Rb7NiP4S12 in P-4
functional: ML-G0W0 with spin-orbit coupling
predicted energy gap: 2.87 eV

YbTaO4 in C2/c
functional: ML-DD-RSH-CAM with spin-orbit coupling
predicted energy gap: 6.19 eV

C3H7NO2 in P2_12_12_1
functional: ML-evGW0
predicted energy gap: 9.41 eV

Tl2BeO4 in Pnma
functional: ML-HSE
predicted energy gap: 1.26 eV

CsBiCdTe3 in Cmcm
functional: ML-HSE
predicted energy gap: 1.15 eV

Zr2NpMo6S9 in P4/nmm
functional: ML-HSE
predicted energy gap: 0.00 eV

CeMnInGeF11 in P2_1
functional: ML-HSE
predicted energy gap: 3.18 eV

Ra2GaS4 in P2_1/c
functional: ML-HSE
predicted energy gap: 3.15 eV

C6H16N6O6 in P2_1/c
functional: ML-GW (G0W0 from r²SCAN)
predicted energy gap: 6.70 eV

Tl3As2PH6Cl30 in Amm2
functional: ML-HSE
predicted energy gap: 2.80 eV

Cs2LiOsO6 in P1
functional: ML-HSE
predicted energy gap: 2.25 eV

cadmium indate (CdIn2O4) in Fd-3m
functional: ML-G0W0 with spin-orbit coupling
predicted energy gap: 2.82 eV

Sr4Zr3In4CoSe12 in P21/m
functional: ML-HSE
predicted energy gap: 0.24 eV

Sr3Re2O9 in P-1
functional: ML-HSE
predicted energy gap: 1.09 eV

Li3FeRhO5 in P-1
functional: ML-HSE
predicted energy gap: 1.41 eV

Zn6InCu3Sb6Pd3 in R3
functional: ML-HSE
predicted energy gap: 0.00 eV